Compound	Symmetry	Case	Theory	Result
(101) Ba₁₀In₁₁Mg₄Tl₃ surface	No. 123	-	ML-RPBE	E_ad of H using RPBE -0.30 eV
BeS	F-43m	(110) surface	ML-r2SCAN meta-GGA	O adsorption energy (r2SCAN) 1.38 eV
(120) MgSe₂Zn surface	No. 26	-	ML-RPBE	E_ad of N using RPBE 2.06 eV
(101) N₄Nb₁₀P₃Sc₆ surface	No. 59	-	ML-r2SCAN meta-GGA	adsorption energy of H₂O calculated with the r²SCAN functional -1.24 eV
MgWMn2	Fm-3m	(221) surface	ML-RPBE	RPBE adsorption energy of CO -2.00 eV
(30-1) Cr₂MnSi₁₈Ta₂Ti₄ surface	No. 5	-	ML-RPBE	E_ad of O using RPBE -1.24 eV
(213) BeP₂Sn surface	No. 122	-	ML-RPBE	E_ad of H using RPBE -0.53 eV
(112) Ga₂Mn₂Sc surface	No. 139	-	ML-RPBE	E_ad of H using RPBE -0.46 eV
(230) MgSe₄Zn₃ surface	No. 31	-	an ML model of the study of adsorption in HSE06+D4 (starting from r2SCAN+rVV10's structures)	O adsorption energy (HSE06+D4) 1.76 eV
(110) τ-Al₃B₆Co₂₀ surface	-	-	ML-RPBE	E_ad of N using RPBE -0.90 eV
Mg2MnPt5B2	P4/mbm	(100) surface	ML-BEEF-vdW, on RPBE's structures	adsorption energy ΔE_H calculated with the BEEF-vdW functional -0.47 eV
La2Y3Ir2	C2/m	(101) surface	ML-r2SCAN meta-GGA	adsorption energy of COOH calculated with the r²SCAN functional -3.00 eV
(102) MnPd₁₂Zn₃ surface	No. 123	-	an ML model of the study of adsorption in HSE06+D4 (starting from r2SCAN's structures)	E_ads of NH₃ (HSE06+D4) -1.05 eV
(510) Ag₂Ga₃Mg₂ surface	No. 12	-	ML-r2SCAN meta-GGA	S adsorption energy (r2SCAN) -1.48 eV
(100) NY surface	No. 225	-	an ML model of the study of adsorption in HSE06+D4 (starting from r2SCAN+rVV10's structures)	E_ads of CO (HSE06+D4) -1.14 eV
Mg2Nb2Ti	I4/mmm	(001) surface	ML-BEEF-vdW, on RPBE's structures	adsorption energy ΔE_H calculated with the BEEF-vdW functional -0.09 eV